Calculated results with some random noise added

baddeleyite-type HfO2, nearest-neighbour configuration of substitutional F on the O site and S at a site normally held by O / approximate HSE06 (remark: F_O–S_O(+5) may not be converged; a level of F_O–S_O may be missing) / transition level above valence band (+5/+3) 1.04 eV
zinc-blende GaAs, Ca substituting Ga and migrating via a Ga vacancy, q = -4 / approximate r2SCAN (remark: The guest and the vacancy have formal charges of one sign, so they may repel, and be kept together only by the definition; The r2SCAN search in 216 sites also met a path whose top is at only about 1.9 eV; The lowest form's or the saddle's largest moves, in the smaller cell and then in HSE06, add up to over 0.8 Å, so HSE06's value is less sure) / migration barrier (in all three dimensions) 2.13 eV
CaF2, interstitial Sb in the +3 charge state, fluorite-type / approximate r2SCAN (remark: 4 of the search's elastic bands or relaxations gave no result, which could hide a lower path; r2SCAN's barrier changed by -0.60 eV from the smaller supercell to the larger, so it may not be converged in the cell's size) / hopping barrier for long-range diffusion (in all three dimensions) 1.97 eV
Al2O3, +2 state of the interstitial Zn atom, corundum / approximate r2SCAN / energy barrier for diffusion (excluding formation) (in all three dimensions) 2.07 eV
bulk 2H-WS2, N on S's site next to Ta on W's site / approximate HSE06 / 0/-1 level, VBM-referenced 0.22 eV
wurtzite GaN, Ca replacing a Ga atom next to S substituting for N / approximate HSE06 / complex binding energy with E_F at the valence band's top 0.09 eV
zinc-blende GaP, interstitial Sb atoms, q = +1 / approximate HSE06 / migration barrier (in all three dimensions) 1.21 eV
rock-salt MgO, Ti at a site normally held by Mg directly beside a single N atom replacing O / approximate HSE06 / pair binding energy at total charge -1 0.2 eV
HfZrO4 [Pc], nearest-neighbour pair of Al occupying one Zr site and the O vacancy, an ordered alloy / approximate HSE06 / (-1/-3) level measured from the valence band maximum 5.91 eV
h-BN, C in place of one B atom next to C replacing a B atom / approximate HSE06 / binding energy (positive if they attract) (Fermi level at mid-gap) -0.62 eV
SiGe, ordered as zinc blende (the real alloy is random), Sn_Ge-Sn_Ge pair / approximate HSE06 (remark: Sn_Ge–Sn_Ge(0) can rearrange into a lower defect; Sn_Ge(0) can rearrange into a lower defect) / equilibrium binding energy at the valence band's top 0.04 eV
LiTaO3 [R3c], vacancy-mediated S diffusion, rhombohedral, on O's site, paired with a vacancy of O, charge +2 / approximate r2SCAN (remark: The lowest form's or the saddle's largest moves, in the smaller cell and then in HSE06, add up to over 0.8 Å, so HSE06's value is less sure) / migration barrier (within the (0 0 1) plane) 1.74 eV
YOF, Si in interstitial configuration with charge 0, rhombohedral / approximate r2SCAN (remark: In r2SCAN a form with the displaced host atom further from the guest, or the host further rearranged, lies up to 0.4 eV below the lowest compact form; In r2SCAN the search met a form with two or more host atoms on other elements' sites, 1.7 eV under the path's top) / kinetic barrier to long-range diffusion (within the (0 0 1) plane) 1.26 eV
zinc-blende ZnTe, +1 state of Br interstitial / approximate r2SCAN (remark: The final single points moved r2SCAN's barrier by -0.15 eV, so it depends on the k-points, or on which electronic state a run finds) / long-range migration barrier (in all three dimensions) 1.1 eV
4H-SiC, one F atom in place of a host C atom directly beside one N atom in place of a host C atom / approximate HSE06 / binding energy (positive if they attract) (F_C(-1) + N_C(+1) + e⁻ → F_C–N_C(-1)) 1.27 eV
zinc-blende GaSb [F-43m], Zn_Ga-V_Ga pair / approximate HSE06 / binding energy (positive if they attract) (Fermi level at mid-gap) -0.31 eV
wurtzite BeO, Li on Be's site next to a vacancy of Be / approximate HSE06 (remark: Li_Be–v_Be can rearrange into a lower defect) / -1/-2 ionization level above the VBM 2.51 eV
NiSi, Nb(Ni) diffusing via V(Ni), orthorhombic / approximate r2SCAN / diffusion barrier (along [0 1 0]) 2.24 eV
anatase (TiO2), Mg atom occupying a Ti site / approximate HSE06 (remark: the host may rearrange around Mg_Ti(+2); the host may rearrange around Mg_Ti(+1)) / transition level above valence band (+2/+1) 0.65 eV
monoclinic ZrO2, Ca on the Zr sublattice next to substitutional F on the O site / approximate HSE06 (remark: the host may rearrange around Ca_Zr–F_O(+1); the host may rearrange around Ca_Zr(0)) / energy gain upon Ca_Zr(0) + F_O(+1) → Ca_Zr–F_O(+1) 0.75 eV
HfSiO4 [I41/amd], complex of a V_Hf vacancy and a H_i interstitial / approximate HSE06 (remark: v_Hf(-4) may not be converged) / pair binding energy for a Fermi level at mid-gap 2.67 eV
α-quartz SiO2 [P3221], nearest-neighbour configuration of a single Hf atom replacing Si and a single Na interstitial / approximate HSE06 (remark: the host may rearrange around Hf_Si–Na_i(-1); the host may rearrange around Na_i(-1)) / binding energy with the Fermi level at the conduction band's bottom 0.91 eV
MoS2, Al on interstitial sites with charge +1, bulk 2H / approximate r2SCAN / long-range migration barrier (within the (0 0 1) plane) 0.84 eV
bixbyite Y2O3, Sb atom at an interstitial site in charge state +5 / approximate r2SCAN (remark: r2SCAN's barrier changed by -0.42 eV from the smaller supercell to the larger, so it may not be converged in the cell's size; In r2SCAN a form with the displaced host atom further from the guest, or the host further rearranged, lies up to 0.3 eV below the lowest compact form) / diffusion barrier (in all three dimensions) 1.88 eV
2H-WSe2, Cl substituting for Se with a vacancy on the W sublattice as its nearest neighbour / approximate HSE06 (remark: Cl_Se–v_W(-3) may not be converged; at or just beyond a band edge in HSE06) / -2/-3 thermodynamic level (from VBM) 1.61 eV
β-Ga2O3, Fe on Ga's site next to Mg on Ga's site / approximate HSE06 / ε(0/-1) above the valence band maximum 2.02 eV
rutile GeO2, single H interstitial next to one As atom in place of a host Ge atom / approximate HSE06 / binding energy of the pair in charge state +2 -0.52 eV
hexagonal La2O3 [P-3m1], one Al atom in place of a host La atom directly beside Si substituting for La / approximate HSE06 / defect-pair binding energy for Al_La(0) + Si_La(+1) → Al_La–Si_La(+1) -0.04 eV
silicon, P in place of one Si atom beside Au on the Si site / approximate HSE06 (remark: at or just beyond a band edge in HSE06) / E(+2/+1) − E_VBM -0.42 eV
germanium, mobile interstitial As with charge +1 / approximate r2SCAN / migration barrier (in all three dimensions) 0.86 eV
Sc2O3 [Ia-3], calcium migration by the interstitial mechanism, bixbyite, charge +2 / approximate r2SCAN / activation energy for migration (in all three dimensions) 2.55 eV
wurtzite AlN, Ge at a site normally held by Al and the Ti_Al substitutional defect on neighbouring sites / approximate HSE06 / transition level above valence band (+2/+1) 3.04 eV